Predictions of a model fitted to DFT (not simulated directly):

[ML-r2SCAN+rVV10] RuAl(110) in contact with CaSnO₃(001) (orthorhombic perovskite type) (remark: this method failed a lab check): work of separation W_sep = 2.27 J/m2
[ML-r2SCAN+rVV10] amorphous Si10S58P32 (remark: a learned potential made the glass): mass density (ρ) = 2.17 g/cm^3
[ML-r2SCAN on a learned potential's paths] rhombohedral Sr₈PtN₄ in R3̄m, no. 166, N vacancy (V_N) diffusion, path: the easiest: E_mig = 1.64 eV
[ML-hybrid DFT (HSE06)] trigonal Cs₂ZrAs₂O₆ in P3̄m1, no. 164, Zr_As center (remark: further charges may be stable): (0/-) defect level above the top of the valence band = 3.80 eV
[ML-r2SCAN+rVV10 with HSE06 band edges] PdS₂ monolayer in contact with ZrC(100) (remark: this method failed a lab check): electron Schottky barrier = 0.53 eV
[ML-DFT (r2SCAN)] trigonal SrMg₂As₂ in P3̄m1, no. 164, (101̄1) surface plane: surface energy σ = 0.57 J/m2
[ML-r2SCAN with HSE06 band edges] triclinic Ge₃Si₁₃ in P1, no. 1, Sn_Ge center (remark: further charges may be stable): (+/0) defect level above the top of the valence band = 0.01 eV
[ML-DFT (r2SCAN)] tetragonal La₂Mg₃Zn₁₅IrAu₆ in I4/mmm, no. 139: shear modulus = 34.0 GPa
[ML-DFT (r2SCAN)] amorphous Sb₀.₄₄Te₀.₂₈Si₀.₂₂Hf₀.₀₆ (remark: a learned potential made the glass): DC dielectric constant = 27.2
[ML-DFT (r2SCAN)] In3Sb in I4/mmm: ΔH_f = 0.06 eV per atom
[ML-DFT (r2SCAN)] SrIr2O2 in I41/amd: optical permittivity ε_opt = 10.4
[ML-r2SCAN+rVV10] monoclinic CsHSe₃ in P2₁, no. 4: electron effective mass = 0.70 m₀
[ML-r2SCAN+rVV10] BaMgSnAs2 in Cmc21: effective hole mass = 0.66 m₀
[an ML model of a dielectric-dependent hybrid + SOC] β-Al₀.₂₅In₀.₅Ga₁.₂₅O₃/β-Al₁.₅In₀.₂₅Ga₀.₂₅O₃, strained to β-Al₀.₅Ga₁.₅O₃ (010) (remark: this method failed a lab check): valence band discontinuity ΔE_v (positive if higher in β-Al₀.₂₅In₀.₅Ga₁.₂₅O₃) = 0.37 eV
[ML-DFT (r2SCAN)] rhombohedral Ta₄Sb₃As in R3̄m, no. 166: shear modulus = 66 GPa
[ML-DFT (r2SCAN)] Cu5Si3 in Pbam, (010) surface: meta-GGA (r2SCAN) adsorption energy for *H = -0.24 eV
[ML-r2SCAN+rVV10 with HSE06 band edges] Sr(111) in contact with MgTiO₃(101̄4) (ilmenite type): electron Schottky barrier = 0.59 eV
[ML-r2SCAN+rVV10 with HSE06 band edges] P-3m1 BaMg2Bi2(0001) on Cmce Bi2TeO6(010): valence band discontinuity ΔE_v (positive if higher in BaMg₂Bi₂) = 2.74 eV
[ML-r2SCANh] tetragonal MgHg₇Se₈ in P4̄2m, no. 111: low-frequency dielectric constant = 19.9
[ML-DFT (r2SCAN)] amorphous Te₀.₅Se₀.₃₅Ag₀.₁₅ (remark: a learned potential made the glass): DC dielectric constant = 32.6
[ML-hybrid DFT (HSE06)] tetragonal Cs₂InGaTe₄ in I4̄2m, no. 121: predicted bandgap energy = 1.81 eV
[ML-DFT (r2SCAN)] cubic NiScSe in P2₁3, no. 198, (100) surface plane: meta-GGA (r2SCAN) adsorption energy for *H = -0.64 eV
[ML-r2SCAN with HSE06 band edges] BeTe(001) with a Nb₃Au₂ overlayer (remark: this method failed a lab check): electron Schottky barrier = 1.87 eV
[ML-DFT (r2SCAN)] monoclinic CaWN₃ in C2/m, no. 12, (010) surface plane: surface energy σ = 1.11 J/m2